ML-r2SCAN with HSE06's shift gives amorphous (Bi₂O₃)₀.₄₆₈(Nb₂O₅)₀.₃₆₇(HfO₂)₀.₁₆₅ (remark: a learned potential made the glass; this method failed a lab check) an estimated E_g (Tauc) of 3.74 eV.

ML-r2SCAN with HSE06's shift predicts that amorphous La74Hf13Nb9Al4 oxide (remark: a learned potential made the glass; this method failed a lab check) has an estimated E_g (Tauc) of 4.76 eV.